Neural-network predictions:

compound; space group; system; functional; result
PdK₂Br₆; P4/mnc, #128; -; ML-r2SCAN+rVV10 shifted to the HSE06 gap; α at 589 nm (direct transitions only) 13.2 per μm
Sn₆Mg₈Y₆SrGe₂; P4mm, #99; neutral vacant Mg site, Mg-rich; ML-DFT-r2SCAN; defect formation energy (no ionic relaxation) 1.17 eV